Machine-learning estimates, not calculations

estimated HSE06 predicts that a defect pair of interstitial nickel and antisite carbon on the silicon sublattice in 4H-silicon carbide (space group P63mc) has a binding energy Eb (energy cost of separating the pair) for Fermi energy at the valence band edge of 1.08 eV.
estimated HSE06 gives Ta on Hf's site next to interstitial Mn in HfO2 (space group Pca21) a binding energy Eb (energy cost of separating the pair) for Ta_Hf (q = +1) + Mn_i (q = +3) -> (Ta_Hf-Mn_i) (q = +4) of -0.19 eV.
ML-estimated HSE06 gives Mg on Zr's site next to Nb on Zr's site in monoclinic ZrO2 (space group P21/c) a binding energy Eb (energy cost of separating the pair) for Mg_Zr (q = 0) + Nb_Zr (q = +1) -> (Mg_Zr-Nb_Zr) (q = +1) of 0.18 eV.
ML-predicted HSE06 predicts that As on O's site next to interstitial Co in beta-Ga2O3 (space group C2/m) has a binding energy Eb (energy cost of separating the pair) for As_O (q = 0) + Co_i (q = +2) -> (As_O-Co_i) (q = +2) of 0.48 eV.